Sr3Te4O11 [P-1] by ML-r²SCANh (remark: without LO-TO splitting) => top zone-centre optical mode 812 cm⁻¹
Cd2Fe3O3S2 [#55] by ML-r²SCAN (remark: without LO-TO splitting) => top zone-centre optical mode 519 cm⁻¹
BaLi2GeTe2Se2 [#121] by ML-r²SCAN+rVV10 (remark: without LO-TO splitting) => top zone-centre optical mode 319 cm⁻¹
BaLaAuTe3 [Pnma] by ML-r²SCAN+rVV10 (remark: without LO-TO splitting) => top zone-centre optical mode 145 cm⁻¹
Mg14Cd4Ni3O21 [#12] by ML-r²SCAN+U (remark: without LO-TO splitting) => top zone-centre optical mode 618 cm⁻¹
Ba2BrClF2 [#41] by ML-r²SCAN (remark: without LO-TO splitting) => top zone-centre optical mode 271 cm⁻¹
Ba3CdGe4O12 [#229] by ML-HSE (remark: without LO-TO splitting) => top zone-centre optical mode 761 cm⁻¹
MnFeSi5 [Cmcm] by ML-r²SCAN (remark: without LO-TO splitting) => top zone-centre optical mode 503 cm⁻¹
ordered Mg0.5Cd0.5S [#166] by ML-r²SCAN (remark: without LO-TO splitting) => top zone-centre optical mode 311 cm⁻¹
Mg3Ti9Mn5P4O37 [#31] by ML-r²SCAN+U (remark: without LO-TO splitting) => top zone-centre optical mode 1092 cm⁻¹
K2NbO2(VO4) [C2/c] by ML-r²SCANh (remark: without LO-TO splitting) => top zone-centre optical mode 1010 cm⁻¹
SrY2F8 [#123] by ML-r²SCAN+U (remark: without LO-TO splitting) => top zone-centre optical mode 473 cm⁻¹
LuWAsO6 [#102] by ML-r²SCAN (remark: without LO-TO splitting) => top zone-centre optical mode 881 cm⁻¹
BaB2Te4 [#66] by ML-r²SCAN+rVV10 (remark: without LO-TO splitting) => top zone-centre optical mode 616 cm⁻¹
Na5TlF8 [#71] by ML-r²SCAN+rVV10 (remark: without LO-TO splitting) => top zone-centre optical mode 442 cm⁻¹
Ca2ZrO4 [P42/mcm] by ML-r²SCAN (remark: without LO-TO splitting) => top zone-centre optical mode 712 cm⁻¹
CsAgPSe3 [P21/c] by ML-r²SCAN+rVV10 (remark: without LO-TO splitting) => top zone-centre optical mode 481 cm⁻¹
Ca(O2)3 [#11] by ML-r²SCAN (remark: without LO-TO splitting) => top zone-centre optical mode 1554 cm⁻¹
RbLi7Co2O6 [#12] by ML-r²SCAN+U (remark: without LO-TO splitting) => top zone-centre optical mode 702 cm⁻¹
Gd(TeO3)F [#12] by ML-r²SCAN (remark: without LO-TO splitting) => top zone-centre optical mode 791 cm⁻¹
CdC2O2Sr2H6Te2 [#2] by ML-r²SCAN+rVV10 (remark: without LO-TO splitting) => top zone-centre optical mode 3565 cm⁻¹
Ba2Mg2P3 [#12] by ML-r²SCAN+rVV10 (remark: without LO-TO splitting) => top zone-centre optical mode 389 cm⁻¹
barium gallate [#33] by ML-r²SCANh (remark: without LO-TO splitting) => top zone-centre optical mode 798 cm⁻¹
C22H14N2 [#33] by ML-r²SCAN (remark: without LO-TO splitting) => top zone-centre optical mode 3222 cm⁻¹
Ba3Sr4S7 [#71] by ML-r²SCAN (remark: without LO-TO splitting) => top zone-centre optical mode 248 cm⁻¹
Pb5Ta4O15 [P-3m1] by ML-r²SCAN (remark: without LO-TO splitting) => top zone-centre optical mode 887 cm⁻¹
Ba6Er2Ga4O15 [#13] by ML-r²SCAN0 (remark: without LO-TO splitting) => top zone-centre optical mode 807 cm⁻¹
ZnScTaO5 [#15] by ML-r²SCAN (remark: without LO-TO splitting) => top zone-centre optical mode 841 cm⁻¹
BaSbN3 [#1] by ML-r²SCAN (remark: without LO-TO splitting) => top zone-centre optical mode 1966 cm⁻¹
K2AgVSe4 [#70] by ML-r²SCAN+rVV10 (remark: without LO-TO splitting) => top zone-centre optical mode 368 cm⁻¹
BaY4Ge3 [Cm] by ML-r²SCAN (remark: without LO-TO splitting) => top zone-centre optical mode 192 cm⁻¹
ordered Hf0.25Ti0.75O2 [#82] by ML-r²SCAN (remark: without LO-TO splitting) => top zone-centre optical mode 800 cm⁻¹